monolayer PbI2 on Rh(100) by ML-r²SCAN+rVV10 with HSE06 band edges (remark: this method failed a lab check) => electron barrier 1.19 eV
1L-PtS2/Pt3Sn(111) interface by ML-r²SCAN+rVV10 with HSE06 band edges (remark: this method failed a lab check) => electron barrier 1.05 eV